crystal  method  remark  interfacial work of separation [J/m^2]
film of niobium(110) on TaN-terminated tantalum nitride (10−11) (tungsten carbide structure)  ML-r2SCAN+rVV10  this method failed a lab check  4.0
film of zinc(0001) on zirconium carbide (001) (rock salt structure)  ML-r2SCAN+rVV10  this method failed a lab check  1.7
film of zinc(0001) on lanthanum oxyorthosilicate (−101) (X1 oxyorthosilicate structure)  ML-r2SCAN+rVV10  this method failed a lab check  0.7
film of rhodium(001) on osmium diboride (110) (ruthenium diboride structure)  ML-r2SCAN+rVV10  this method failed a lab check  4.9